Estimates for ideal, clean interfaces

MnIr(101)/Mo(110) / ML-r2SCAN+rVV10 / work of interfacial separation 4.74 J/m^2
R3m GeTe(11-20) on I4/mmm Bi2O2Te(112) / ML-r2SCAN+rVV10 / work of interfacial separation 0.53 J/m^2
PdAs2(100)/Mo3B2(100) / ML-r2SCAN+rVV10 / work of interfacial separation 3.09 J/m^2
LaPb3(111)/CaSnF6(01-12) / ML-r2SCAN+rVV10 (remark: this method failed a lab check: work of separation) / work of interfacial separation 0.59 J/m^2
Nb3Te(111)/Pb(111) / ML-r2SCAN+rVV10 / work of interfacial separation 2.24 J/m^2
PbI2(0001) [4H polytype]/BeTe(110) / ML-r2SCAN+rVV10 / work of interfacial separation 0.16 J/m^2
Rb2P3(001)/CuAlS2(101) / ML-r2SCAN+rVV10 / work of interfacial separation 0.42 J/m^2
Pmc21 ScAlN2(100) [wurtzite (11-20)] on R-3 CaPdF6(01-12) / ML-r2SCAN+rVV10 / work of interfacial separation 2.78 J/m^2
Pd4S(001)/Hf2Si(101) / ML-r2SCAN+rVV10 / work of interfacial separation 5.04 J/m^2
NiSi2(110)/V(100) / ML-r2SCAN+rVV10 / work of interfacial separation 3.79 J/m^2
Ta2C(01-11)/PdGe(011) / ML-r2SCAN+rVV10 / work of interfacial separation 2.57 J/m^2
NaH(100)/Ba2HfS4(001) / ML-r2SCAN+rVV10 / work of interfacial separation 0.31 J/m^2
Pnma CaZrO3(010) on R-3m Al4C3(0001) / ML-r2SCAN+rVV10 / work of interfacial separation 1.49 J/m^2
GeSe(100)/Bi4Te3(10-14) / ML-r2SCAN+rVV10 / work of interfacial separation 0.36 J/m^2
P4/mbm V3B2(201) on P-43m Cu3NbSe4(110) / ML-r2SCAN+rVV10 (remark: this method failed a lab check: work of separation) / work of interfacial separation 2.29 J/m^2
Pnma PtGe(001) on P4/mmm NbIr(101) / ML-r2SCAN+rVV10 / work of interfacial separation 3.03 J/m^2
Pd3S(111)/WB2(0001) / ML-r2SCAN+rVV10 / work of interfacial separation 4.37 J/m^2
PtTe(0001)/W2C(111) / ML-r2SCAN+rVV10 / work of interfacial separation 1.99 J/m^2
Fm-3m Rh(100) on P63/mmc Ti2GaC(0001) / ML-r2SCAN+rVV10 / work of interfacial separation 6.42 J/m^2
Fm-3m BaO(100) on R-3 La4Ti3O12(10-14) / ML-r2SCAN+rVV10 / work of interfacial separation 0.84 J/m^2
ThNi2(10-10)/Ti3AlN(110) / ML-r2SCAN+rVV10 / work of interfacial separation 5.27 J/m^2
Ru(0001) on ZnAl2O4(001) (spinel structure) / ML-r2SCAN+rVV10 (remark: this method failed a lab check: a work of adhesion's change between two substrates) / work of separation (WoS) 1.26 J/m^2
I4/mcm W2B(001) on Fd-3m HfMo2(100) / ML-r2SCAN+rVV10 / work of interfacial separation 5.6 J/m^2
CuAu(101)/Te2SO7(010) / ML-r2SCAN+rVV10 (remark: this method failed a lab check: work of separation) / work of interfacial separation 0.35 J/m^2